Surrogate-model predictions

At the ML-r2SCAN+rVV10 level, TiAl-terminated antiperovskite-structured Ti3AlC (111) with a CuAu (101) overlayer (remark: this method has passed no lab check, and failed one on pairs that react) shows a work of separation of 3.61 J/m².
According to ML-r2SCAN+rVV10, a film of Ti5Si4 (001) on MgO (100) (remark: this method failed a lab check: work of separation) has a work of separation of 1.18 J/m².
According to ML-r2SCAN+rVV10, a film of LiPb (11-20) on Si (100) (remark: this method failed a lab check: work of separation) has a work of separation of 1.46 J/m².
According to ML-r2SCAN+rVV10, a film of Mo3Te4 (10-11) on BaGeF6 (01-12) (remark: this method failed a lab check: work of separation) has a work of separation of 0.33 J/m².
According to ML-r2SCAN+rVV10, a film of PrHg (111) on Mg2V2O7 (001) (remark: this method failed a lab check: work of separation) has a work of separation of 1.45 J/m².
According to ML-r2SCAN+rVV10, a film of ZrSi (001) on trigonal GeO2 (10-10) (remark: this method failed a lab check: work of separation) has a work of separation of 2.89 J/m².
At the ML-r2SCAN+rVV10 level, a film of NaScO2 (10-14) on SiO2 (001) [P41212] shows a work of separation of 1.61 J/m².
At the ML-r2SCAN+rVV10 level, C40-structured TaSi2 (0001) with an Ag (111) overlayer (remark: this method has passed no lab check, and failed one on pairs that react) shows a work of separation of 2.3 J/m².
At the ML-r2SCAN+rVV10 level, B-terminated aluminium diboride-structured ScB2 (11−21) with a CuPd (110) overlayer (remark: this method has passed no lab check, and failed one on pairs that react) shows a work of separation of 4 J/m².
According to ML-r2SCAN+rVV10, a film of Ba2NF (0001) on Ag2BaSnSe4 (010) has a work of separation of 0.84 J/m².
According to ML-r2SCAN+rVV10, a film of Pt2Si (100) on ZrIr3 (100) has a work of separation of 4.1 J/m².
According to ML-r2SCAN+rVV10, Fdd2 Y3Ge5(011) on P6/mmm YSi2(10-10) has a work of separation of 1.79 J/m².
According to ML-r2SCAN+rVV10, P63/mmc InGaO3(0001) on P63/mmc SrAgP(10-12) has a work of separation of 1.92 J/m².
At the ML-r2SCAN+rVV10 level, a film of LaCuO3 (10-14) on Cu3NbSe4 (110) (remark: this method failed a lab check: work of separation) shows a work of separation of 0.93 J/m².
According to ML-r2SCAN+rVV10, a film of PrCd (110) on cubic TaN (100) has a work of separation of 1.87 J/m².
At the ML-r2SCAN+rVV10 level, a film of hexagonal Co (10-10) on TiAlN2 (001) [rock salt (100)] shows a work of separation of 3.14 J/m².
According to ML-r2SCAN+rVV10, a film of Sc5Ge3 (0001) on Pm (0001) has a work of separation of 2.36 J/m².
According to ML-r2SCAN+rVV10, P63/mmc PdTe(0001) on Imm2 Cu2GeTe3(101) has a work of separation of 1.43 J/m².
At the ML-r2SCAN+rVV10 level, litharge-structured PbO (001) with a Bi (0001) overlayer (remark: this method failed a lab check: a work of adhesion's change between two substrates) shows a work of separation of 0.31 J/m².
According to ML-r2SCAN+rVV10, a film of orthorhombic perovskite BaTiO3 (010) on LaInO3 (100) has a work of separation of 2.56 J/m².
At the ML-r2SCAN+rVV10 level, a film of Th (100) on GaAs (110) (remark: this method failed a lab check: work of separation) shows a work of separation of 2.05 J/m².
According to ML-r2SCAN+rVV10, a film of NiSi (011) on CdP2 (010) (remark: this method failed a lab check: work of separation) has a work of separation of 1.11 J/m².
According to ML-r2SCAN+rVV10, scheelite-structured BaWO4 (001) with an Os (0001) overlayer (remark: this method failed a lab check: a work of adhesion's change between two substrates) has a work of separation of 0.87 J/m².
According to ML-r2SCAN+rVV10, P63/mmc Cr2AlC(0001) on R3m InGaZnO4(11-20) (remark: this method failed a lab check: work of separation) has a work of separation of 2.9 J/m².